Machine-learning estimates, not calculations

Calculations on Mo on In's site next to Mo on In's site in bixbyite In2O3 (Ia-3) with ML-HSE06 yield a pair binding energy ((Mo<sub>In</sub>-Mo<sub>In</sub>)<sup>3+</sup> from Mo<sub>In</sub><sup>+</sup> + Mo<sub>In</sub><sup>2+</sup>, isolated defects minus complex) of -0.38 eV. With surrogate HSE06, we obtain for Mn on Al's site next to S on N's site in wurtzite AlN (P63mc) a pair binding energy ((Mn<sub>Al</sub>-S<sub>N</sub>)<sup>2+</sup> from Mn<sub>Al</sub><sup>+</sup> + S<sub>N</sub><sup>+</sup>, isolated defects minus complex) of -0.17 eV.